Output of a DFT surrogate for known or invented materials

[ML-r²SCAN+rVV10] La6SbZr2Se3 (C2/m): intensity reflection coefficient at 633 nm = 43 %